Tc3Ta on amorphous Al2O3 by ML-r2SCAN meta-GGA (remark: a learned potential made the glass) => work of separation with slabs frozen at the interface geometry 2.38 J m-2
Al3V on amorphous ZrO2 by ML-r2SCAN meta-GGA (remark: a learned potential made the glass) => work of separation with slabs frozen at the interface geometry 1.94 J m-2
crystalline Ti3HfC4 on amorphous HfO2 by ML-r2SCAN meta-GGA (remark: a learned potential made the glass) => work of separation with slabs frozen at the interface geometry 1.82 J m-2
La3Ru on amorphous Al2O3 by ML-r2SCAN meta-GGA (remark: a learned potential made the glass) => work of separation with slabs frozen at the interface geometry 2.77 J m-2
crystalline Ta3Ag on amorphous ZrO2 by ML-r2SCAN meta-GGA (remark: a learned potential made the glass) => work of separation with slabs frozen at the interface geometry 3.30 J m-2
TiPt in contact with a-Al2O3 by ML-r2SCAN meta-GGA (remark: a learned potential made the glass) => work of separation with slabs frozen at the interface geometry 2.74 J m-2
Tc3V in contact with a-HfSiO4 by ML-r2SCAN meta-GGA (remark: a learned potential made the glass) => work of separation with slabs frozen at the interface geometry 1.70 J m-2
Co3Tc in contact with a-ZrO2 by ML-r2SCAN meta-GGA (remark: a learned potential made the glass) => work of separation with slabs frozen at the interface geometry 2.22 J m-2
In3Al on amorphous ZrO2 by ML-r2SCAN meta-GGA (remark: a learned potential made the glass) => work of separation with slabs frozen at the interface geometry 0.99 J m-2
BeTa on amorphous HfSiO4 by ML-r2SCAN meta-GGA (remark: a learned potential made the glass) => work of separation with slabs frozen at the interface geometry 2.22 J m-2
Ag3Tl in contact with a-Al2O3 by ML-r2SCAN meta-GGA (remark: a learned potential made the glass) => work of separation with slabs frozen at the interface geometry 0.40 J m-2
largely disordered Al3Be on amorphous HfSiO4 with 7 O/nm² between them by ML-r2SCAN meta-GGA (remark: a learned potential made the glass) => work of separation with slabs frozen at the interface geometry 2.44 J m-2
crystalline Zr3MoN4 in contact with a-Al2O3, interfacial oxygen 7 nm⁻² by ML-r2SCAN meta-GGA (remark: a learned potential made the glass) => work of separation with slabs frozen at the interface geometry 4.05 J m-2
Ag3Sr in contact with a-ZrO2, interfacial oxygen 4.5 nm⁻² by ML-r2SCAN meta-GGA (remark: a learned potential made the glass) => work of separation with slabs frozen at the interface geometry 2.99 J m-2
MoSi in contact with a-HfO2 by ML-r2SCAN meta-GGA (remark: a learned potential made the glass) => work of separation with slabs frozen at the interface geometry 1.55 J m-2
Au3Ta on amorphous HfO2 by ML-r2SCAN meta-GGA (remark: a learned potential made the glass) => work of separation with slabs frozen at the interface geometry 1.01 J m-2
largely disordered NiTi in contact with a-HfO2 by ML-r2SCAN meta-GGA (remark: a learned potential made the glass) => work of separation with slabs frozen at the interface geometry 4.01 J m-2
crystalline Y in contact with a-Al2O3, interfacial oxygen 4.5 nm⁻² by ML-r2SCAN meta-GGA (remark: a learned potential made the glass) => work of separation with slabs frozen at the interface geometry 3.84 J m-2
crystalline TiAlC2 on amorphous ZrO2 by ML-r2SCAN meta-GGA (remark: a learned potential made the glass) => work of separation with slabs frozen at the interface geometry 3.73 J m-2
MoPb on amorphous ZrO2 by ML-r2SCAN meta-GGA (remark: a learned potential made the glass) => work of separation with slabs frozen at the interface geometry 0.34 J m-2
AgTa on amorphous ZrO2 by ML-r2SCAN meta-GGA (remark: a learned potential made the glass) => work of separation with slabs frozen at the interface geometry 1.04 J m-2
crystalline Pt3ZrN4 in contact with a-HfO2, interfacial oxygen 2 nm⁻² by ML-r2SCAN meta-GGA (remark: a learned potential made the glass) => work of separation with slabs frozen at the interface geometry 3.06 J m-2
InN in contact with a-ZrO2 by ML-r2SCAN meta-GGA (remark: a learned potential made the glass) => work of separation with slabs frozen at the interface geometry 1.81 J m-2
largely disordered Cr3Zr in contact with a-SiO2 by ML-r2SCAN meta-GGA (remark: a learned potential made the glass) => work of separation with slabs frozen at the interface geometry 3.08 J m-2
crystalline W3Ti on amorphous Al2O3 with 2 O/nm² between them by ML-r2SCAN meta-GGA (remark: a learned potential made the glass) => work of separation with slabs frozen at the interface geometry 2.49 J m-2
crystalline TaAlC2 in contact with a-Al2O3 by ML-r2SCAN meta-GGA (remark: a learned potential made the glass) => work of separation with slabs frozen at the interface geometry 1.67 J m-2
crystalline NbW on amorphous ZrO2 by ML-r2SCAN meta-GGA (remark: a learned potential made the glass) => work of separation with slabs frozen at the interface geometry 3.30 J m-2
PbTc on amorphous Al2O3 by ML-r2SCAN meta-GGA (remark: a learned potential made the glass) => work of separation with slabs frozen at the interface geometry 0.25 J m-2
Ti3Tl on amorphous Al2O3 with 2 O/nm² between them by ML-r2SCAN meta-GGA (remark: a learned potential made the glass) => work of separation with slabs frozen at the interface geometry 2.28 J m-2
largely disordered TaZn in contact with a-HfSiO4 by ML-r2SCAN meta-GGA (remark: a learned potential made the glass) => work of separation with slabs frozen at the interface geometry 2.03 J m-2
AlRu in contact with a-HfSiO4 by ML-r2SCAN meta-GGA (remark: a learned potential made the glass) => work of separation with slabs frozen at the interface geometry 1.36 J m-2
crystalline LaFeN2 in contact with a-HfO2, interfacial oxygen 4.5 nm⁻² by ML-r2SCAN meta-GGA (remark: a learned potential made the glass) => work of separation with slabs frozen at the interface geometry 3.32 J m-2